These calculated values have been blurred a little, so none is exact

- monoclinic ZrO2 in P21/c, La_Zr–Sc_Zr pair: approximate HSE06 (remark: the host may rearrange around La_Zr–Sc_Zr(0)) binding energy (energy cost of separating the pair) for (La_Zr-Sc_Zr)⁰ formed from La_Zr⁰ + Sc_Zr⁰ 1.7 eV